Rough figures, taken from calculations and perturbed at random

| Formula | Space group | Case | Method | Remark | Result |
|---|---|---|---|---|---|
| ZrSiO4 | I41/amd | P migration by the interstitial mechanism, zircon-type, charge +5 | approximate r²SCAN | r2SCAN's barrier changed by -0.30 eV from the smaller supercell to the larger, so it may not be converged in the cell's size; In r2SCAN a form with the displaced host atom further from the guest, or the host further rearranged, lies up to 0.6 eV below the lowest compact form | migration barrier (along [0 0 1]) 1.13 eV |
| baddeleyite-type HfO2 | - | complex formed by a S-on-O substitution and a Ta-on-Hf substitution (S_{O}–Ta_{Hf}) | approximate HSE | S_O–Ta_Hf(+5) may not be converged; the host may rearrange around S_O–Ta_Hf(+5); a level of S_O–Ta_Hf may be missing | transition level above valence band (+5/+3) 1.66 eV |
| wurtzite AlN | - | complex formed by a Be-on-Al substitution and a C-on-N substitution (Be_{Al}–C_{N}) | approximate HSE | Be_Al–C_N(+6) can rearrange into a lower defect; Be_Al–C_N(+6) may not be converged; Be_Al–C_N(+4) may not be converged | transition level above valence band (+6/+4) 0.22 eV |
| 2H-WSe2 | P63/mmc | O on Se's site next to P on Se's site | approximate HSE | - | binding energy (positive if they attract) (Fermi level at mid-gap) -0.14 eV |
| alpha-Al2O3 | - | complex formed by a La-on-Al substitution and a Ti-on-Al substitution (La_{Al}–Ti_{Al}) | approximate HSE | - | transition level above valence band (0/-1) 5.97 eV |
| diamond cubic Si | Fd-3m, no. 227 | complex formed by a substitutional Au atom and a substitutional Ga atom (Au_{Si}–Ga_{Si}) | approximate HSE | - | transition level above valence band (-1/-2) 1.42 eV |
| 4H-SiC | P63mc | Si on C's site next to interstitial O | approximate HSE | - | transition level above valence band (+2/0) 1.51 eV |
| monoclinic ZrO2 | - | complex formed by a C-on-O substitution and a N-on-O substitution (C_{O}–N_{O}) | approximate HSE | a level of C_O–N_O may be missing | binding energy (positive if they attract) (Fermi level at the conduction band's bottom) 0.12 eV |